Estimated by a model fitted to DFT

4H-SiC, interstitial lithium paired with interstitial vanadium / ML-hybrid DFT (HSE06) / binding energy (positive if they attract) (between neutral defects): 1.64 eV
2H-MoS2, Se replacing a S atom paired with Si substituting for Mo / surrogate HSE06 / reaction energy gain for Se_S(0) + Si_Mo(-2) → Se_S–Si_Mo(-2): -0.02 eV
zinc-blende SiGe (F-43m), single Sb atom replacing Si directly beside the F interstitial, an ordered alloy / surrogate HSE06 / energy gain upon Sb_Si(+1) + F_i(+1) → Sb_Si–F_i(+2): -0.32 eV
HfSiO4 (I41/amd), extra K atom between lattice sites and Ti occupying one Si site side by side / ML-predicted HSE06 / binding energy evaluated at mid-gap: 0.24 eV
diamond cubic Si (Fd-3m), extra, interstitial chlorine atom beside zinc substituting for silicon / surrogate HSE06 / charge-neutral pair binding energy: 2.12 eV
wurtzite GaN, Nb at a site normally held by Ga immediately neighbouring In substituting for Ga / ML-HSE06 / binding energy (positive if they attract) (between neutral defects): 0.08 eV
germanium, substitutional Te on the Ge sublattice beside Ga replacing a Ge atom / ML-estimated HSE06 / binding energy in the neutral charge state: 1.58 eV
zinc-blende CdTe (F-43m), C on Te's site next to Y on Cd's site / ML-estimated HSE06 / binding energy of the -1 complex: 0.92 eV
CuAu-type InGaAs2, Na_Ga-H_i complex, an ordered alloy / surrogate HSE06 / binding energy in the neutral charge state: 1.48 eV
tetragonal SrTiO3 (I4/mcm), Na atom occupying a Sr site beside C replacing a Ti atom / estimated HSE06 / binding energy (attraction positive) for C_Ti(0) + Na_Sr(-1) → C_Ti–Na_Sr(-1): 0.02 eV
ZB InP, Y at an In site paired with an extra, interstitial H atom / ML-estimated HSE06 / neutral binding energy: 0.22 eV
cubic Y2O3 (Ia-3), C-on-Y substitution immediately neighbouring Si at a site normally held by Y / ML-estimated HSE06 / binding energy (positive if they attract) (C_Y(+2) + Si_Y(+1) → C_Y–Si_Y(+3)): 1.2 eV